# Learned estimates of DFT results for materials that may not exist

According to ML-r²SCAN, LaCoC2 (Cc) has a plasma energy in r2SCAN of 0.5 eV.

According to ML-r²SCAN+rVV10, AgBiSn2Te4 (P2/m) has a plasma frequency of 2.0 eV.

At the ML-r²SCAN level, CaMgAu2Mn (R-3m) shows a plasma frequency of 4.1 eV.

At the ML-r²SCAN level, HfAl6Cu18Ni9Sn3 (P-62m) shows a plasma frequency of 3.9 eV.

According to ML-r²SCAN, NdCoSbO (P4/mmm) has a plasma frequency of 3.1 eV.

According to ML-r²SCAN, TiNb2Pt2 (P4/mbm) has a plasma frequency of 3.4 eV.

At the ML-r²SCAN level, Se2Ni2Sn (Cmmm) shows a plasma frequency of 3.8 eV.

According to ML-r²SCAN, Nb15CrC16 (Im-3m) has a plasma frequency of 4.6 eV.